Surrogate-model predictions

ML-predicted r2SCAN+rVV10 gives a film of hexagonal Mg(0001) on hexagonal NdGa2(0001) a work of separation of 1.73 J/m².
ML-predicted r2SCAN+rVV10 predicts that Pm-3n V3Si(100) on C2/m Ga2O3(100) (remark: this method failed a lab check: work of separation) has a work of separation of 1.4 J/m².
ML-predicted r2SCAN+rVV10 predicts that a film of hexagonal TaSi2(10-10) on cubic LaZn(111) has a work of separation of 2.91 J/m².
ML-predicted r2SCAN+rVV10 gives I4/mcm Mo5Ge3(110) on F-43m BN(110) (remark: this method failed a lab check: work of separation) a work of separation of 1.8 J/m².
ML-predicted r2SCAN+rVV10 predicts that a film of tetragonal Nb3Si2(110) on orthorhombic HfSi2(010) has a work of separation of 4.01 J/m².
ML-predicted r2SCAN+rVV10 gives a film of Fe2P-type Pd2Si(10-10) on monoclinic Nb2Se3(10-1) a work of separation of 1.12 J/m².
ML-predicted r2SCAN+rVV10 predicts that a film of rhombohedral BaTiO3(11-20) on trigonal GeO2(10-10) has a work of separation of 2.3 J/m².
ML-predicted r2SCAN+rVV10 gives a film of tetragonal CuAu(001) on orthorhombic Ca2Ge(001) (remark: this method failed a lab check: work of separation) a work of separation of 2.29 J/m².
ML-predicted r2SCAN+rVV10 gives a film of orthorhombic perovskite SrNbO3(100) on anti-ThCr2Si2-type Gd2BiO2(001) a work of separation of 1.91 J/m².
ML-predicted r2SCAN+rVV10 predicts that a film of cubic YB6(111) on orthorhombic FeP2(001) (remark: this method failed a lab check: work of separation) has a work of separation of 2.45 J/m².
ML-predicted r2SCAN+rVV10 predicts that a film of Nowotny–Juza LiZnN(110) on orthorhombic Ca2Ge(100) has a work of separation of 1.38 J/m².
ML-predicted r2SCAN+rVV10 predicts that a film of tetragonal Nb3Si2(110) on hexagonal YCu5(10-10) has a work of separation of 3.52 J/m².
ML-predicted r2SCAN+rVV10 gives AgMg(110)/Ti-terminated 211 MAX-type Ti2SC(0001) (remark: this method has passed no lab check, and failed one on pairs that react) a work of separation of 2.85 J/m².
ML-predicted r2SCAN+rVV10 gives Pm-3m SrHg(111) on C2/m ZnV2O6(001) (remark: this method failed a lab check: work of separation) a work of separation of 2.09 J/m².
ML-predicted r2SCAN+rVV10 gives a film of cubic ScN(100) on tetragonal Y2Ge2O7(001) a work of separation of 1.22 J/m².
ML-predicted r2SCAN+rVV10 predicts that P63/mmc WS2(0001) on P-3m1 Ge2Sb2Te5(0001) has a work of separation of 0.27 J/m².